{"formula": "lutetium scandate(11-20) surface", "sg": "#185", "xc": "ML-r2SCAN meta-GGA", "surface energy γ [J/m²]": 1.11}
{"formula": "Sr2GeSe2S2(100) surface", "sg": "#40", "case": "from the bulk band edges", "xc": "ML-HSE06 hybrid DFT", "valence band maximum below the vacuum level [eV]": 5.30}